Properties predicted by machine learning (not simulated directly):

At the ML-r2SCAN+rVV10 level, the KNaZn2N2 (01-11) surface (P-3m1, #164) shows a surface energy per unit area of 0.74 J/m^2.

At the ML-r2SCAN+rVV10 with HSE06 band edges level, ML titanium trisulfide/graphite (remark: this method failed a lab check) shows an n-SBH of 0.30 eV.

According to ML-r2SCAN+rVV10 with HSE06 band edges, ML bismuth oxychloride/PtTe (remark: this method failed a lab check) has an n-SBH of 0.15 eV.

At the ML-r2SCAN level, the (111) surface of Y5W2 (C2/c) shows a work function Φ of 2.81 eV.

At the ML-r2SCAN level, CdZn4Se4S (Imm2, #44) shows an εs of 9.5.

At the ML-HSE06 level, K4Fe2O5 (P4/nbm, #125) shows a high-frequency dielectric constant of 3.05.

According to ML-r2SCAN+rVV10 with HSE06 band edges, arsenic replacing selenium (As_Se) in CaSe (calcium selenide) (R3m, #160) (remark: further charges may be stable) has an E(+1/0) - E_VBM of 0.43 eV.

According to ML-r2SCAN+rVV10, from the Fermi surface, La3SiSb (Pnma, #62) has a mean plasma energy ħω_p of 1.44 eV.

According to ML-r2SCAN+U, Ba2Cr2FeO6 (Pmm2) (at 300 K) has an isotope-pure lattice thermal conductivity (LTC) of 4.4 W m-1 K-1.

According to ML-r2SCAN+rVV10, CuF7 (P-1, #2) has a predicted band gap of 0.35 eV.

According to ML-r2SCAN, an amorphous SiO2/HfO2 gate stack with 75% Sr–25% Zr oxide dipole layer (remark: a learned potential made the glass; this method failed a lab check; the HfO2 is largely crystalline) has a Vth change of -0.946 V.

According to ML-r2SCAN, quasi-harmonic to first order, FeZr2Ga3 (Pmma, #51) has a mean linear thermal expansion coefficient at 300 K from r2SCAN of 10.9 ppm/K.